Surrogate-model predictions

ML-r²SCAN+rVV10 run on Re(10-10) [P63/mmc]/La4Ti3O12(01-12) [R-3] stack (remark: this method failed a lab check: work of separation) finished: work of separation W_sep = 1.7 J/m2
ML-r²SCAN+rVV10 run on Pm-3m TmMg(100) on Fm-3m SrTe(100) (remark: this method failed a lab check: work of separation) finished: work of separation W_sep = 0.92 J/m2
ML-r²SCAN+rVV10 run on I-42d AgAlS2(101) on C2/m Ga2O3(100) finished: work of separation W_sep = 0.78 J/m2
ML-r²SCAN+rVV10 run on NiAl(110) [Pm-3m]/Sr3BiN(110) [Pm-3m] stack (remark: this method failed a lab check: work of separation) finished: work of separation W_sep = 1.01 J/m2
ML-r²SCAN+rVV10 run on V6Si5(011) [Ibam]/DyCl3(010) [Cmcm] stack (remark: this method failed a lab check: work of separation) finished: work of separation W_sep = 0.77 J/m2
ML-r²SCAN+rVV10 run on PdAs2(111) [Pa-3]/Sb2Te2Se(0001) [R-3m] stack (remark: this method failed a lab check: work of separation) finished: work of separation W_sep = 0.77 J/m2
ML-r²SCAN+rVV10 run on TaRuSb(110) [F-43m]/TiPtGe(110) [F-43m] stack finished: work of separation W_sep = 4.56 J/m2
ML-r²SCAN+rVV10 run on MgPd(110) [Pm-3m]/LaPt2(110) [Fd-3m] stack finished: work of separation W_sep = 2.37 J/m2